ML-HSE06 predicts that TaH₄₀C₂₆N₃O₁₀ in P1̄ has a predicted band-gap energy of 3.78 eV.

ML-HSE06 + spin-orbit coupling predicts that the In₀.₃₇₅Al₀.₆₂₅As₀.₄₃₇₅Sb₀.₅₆₂₅/AlP₀.₂₅As₀.₇₅ interface on Si₀.₅Ge₀.₅(110) (remark: this method failed a lab check) has a valence band offset (first layer relative to the second layer) of 1.36 eV.

ML-r²SCAN gives NbPtAl (021) in Cmcm a γ_surf of 2.27 J/m^2.

ML-r²SCAN predicts that ScTi₃N in Pmn2₁ has a heat of formation of -0.80 eV atom⁻¹.

ML-r²SCAN gives the ZrBi/ZnSe(001) metal-semiconductor junction an interfacial energy σ of -0.03 J/m^2.

ML-r²SCAN on a learned potential's paths predicts that germanium vacancy hopping in MoGe₂ in Cmcm (path: the easiest) has a migration barrier of 0.46 eV.

ML-r²SCAN gives Cr₂Rh₂N (100) in P4/mmm an electron work function of 4.22 eV.

ML-r²SCAN+rVV10 with HSE06 band edges predicts that ML phosphorene on an IrO₂(110) electrode (remark: this method failed a lab check) has an n-type barrier height of 0.30 eV.

ML-r²SCAN gives Lu₂O₂(CO₃) in Cmcm a hole effective mass mp* of 1.81 m₀.

ML-r²SCAN gives La2CAs in Cmcm a predicted band-gap energy of 0.00 eV.

ML-r²SCAN+rVV10 gives CsNdCl₄ (101) in I4₁/a a γ_surf of 0.29 J/m^2.

ML-r²SCAN+rVV10 gives Mo₄₈Se₅₂ glass (remark: a learned potential made the glass) a Young's modulus of 58 GPa.

an ML model of a dielectric-dependent hybrid + spin-orbit coupling gives β-Al0.25In0.25Ga1.5O3/β-In0.5Ga1.5O3 on β-Ga2O3(−201) (remark: this method failed a lab check) a conduction band offset (second layer relative to the first layer) of -0.28 eV.

ML-r²SCAN predicts that Ba₈La₁₅SbO₃₂ (022̄1) in R3̄m has an E_vac − E_VBM of 3.00 eV.

ML-r²SCAN+rVV10 predicts that Fm-3m ZrN(100) on F-43m AlP(111)A (remark: this method failed a lab check) has a separation work of 1.67 J/m^2.

ML-r²SCAN predicts that Pd₃Cu₃Al₂ (010) in Pmmm has an electron work function of 4.46 eV.

ML-r²SCAN+rVV10 predicts that P6/mmm YSi₂(112̄0) grown on Pm3̄m LaPb₃(111) (remark: this method failed a lab check) has a separation work of 1.19 J/m^2.

ML-r²SCAN+rVV10 predicts that monolayer SnSe2 on TaS2 has a work of adhesion W_adh for rigid separation of 0.25 J/m^2.

ML-PBEsol + spin-orbit coupling gives NiS₂ in P3̄m1 a bulk resistivity at room temperature of 28.2 μΩ cm.

ML-r²SCAN with HSE06 band edges predicts that the CoSn₂/GaN(101̄0) metal-semiconductor junction (remark: this method failed a lab check) has an n-type barrier height of 1.15 eV.

ML-r²SCAN with HSE06 band edges gives sulfur on the zinc site in BeZnS₂ in Pna2₁ (remark: further charges may be stable) an E(0/+) - E_VBM of 0.97 eV.

ML-r²SCAN+rVV10 with HSE06 band edges predicts that Ag vacancy in YMg3Cu4Ag4Sn4Te16 in P1 (remark: further charges may be stable) has an E(-/0) - E_VBM of 0.06 eV.

ML-r²SCAN+rVV10 with HSE06 band edges gives an I4₁/amd TaBO₄(110)/P4₂/mnm SnO₂(110) heterostructure a valence band offset (film relative to the substrate) of -0.13 eV.

ML-r²SCANh predicts that LaSi₂W₂N₇ in P2₁/m (remark: without LO-TO splitting) has a highest optical phonon frequency at Γ of 1093 cm⁻¹.